Machine-learning estimates, not calculations

Calculations on interstitial C with the Ti-on-Si substitution as its nearest neighbour in 4H-SiC with surrogate HSE06 yield an energy gain upon Ti_Si(0) + C_i(0) → Ti_Si–C_i(0) of 1.17 eV.
With ML-HSE06, we obtain for substitutional Si on the Hf sublattice next to W substituting for Hf in HfO2 (Pca21) a binding energy with the Fermi level at mid-gap of 0.7 eV.
Calculations on a Re atom occupying a Sn site paired with a K_i interstitial in rutile SnO2 with ML-HSE06 yield a Fermi-level-dependent binding energy at the valence band's top of -1 eV.
With ML-estimated HSE06, we obtain for a Co atom at an interstitial site paired with a Cr interstitial in Si-I an association energy for Co_i(+1) + Cr_i(+1) → Co_i–Cr_i(+2) of -0.09 eV.
Calculations on one K atom in place of a host B atom adjacent to a single Mg atom replacing B in bulk hexagonal BN with estimated HSE06 yield a binding energy (positive if they attract) (K_B(0) + Mg_B(-1) → K_B–Mg_B(-1)) of 2.05 eV.
With ML-estimated HSE06, we obtain for an O interstitial beside Sc on the Si site in α-quartz SiO2 (P3221) a binding energy (positive if they attract) (between neutral defects) of 1.89 eV.
With ML-estimated HSE06, we obtain for interstitial Li next to substitutional Ga on the Al site in θ-Al2O3 an association energy for Ga_Al(0) + Li_i(-1) → Ga_Al–Li_i(-1) of 0.88 eV.
Calculations on Be on the Ga site paired with substitutional Zr on the Ga sublattice in alpha-GaN with ML-estimated HSE06 yield a binding energy (positive if they attract) (Be_Ga(-1) + Zr_Ga(+1) → Be_Ga–Zr_Ga(0)) of 0.6 eV.
With surrogate HSE06, we obtain for a complex of a Te_N substitution and a missing Al atom in wurtzite AlN a stabilization energy of the pair in Te_N(+1) + v_Al(0) → Te_N–v_Al(+1) of 4.94 eV.
Calculations on the Cl_O-Na_i pair in wurtzite ZnO (P63mc) with surrogate HSE06 yield a reaction energy gain for Cl_O(+1) + Na_i(+1) → Cl_O–Na_i(+2) of -0.43 eV.
With ML-estimated HSE06, we obtain for a nearest-neighbor pair of a F_i interstitial and a C interstitial in β-Ga2O3 (C2/m) a neutral-state association energy of 2.94 eV.
Calculations on the F_i defect adjacent to the Be-on-Al substitution in rhombohedral LaAlO3 with surrogate HSE06 yield a charge-conserving binding energy for Be_Al(+1) + F_i(0) → Be_Al–F_i(+1) of 1.4 eV.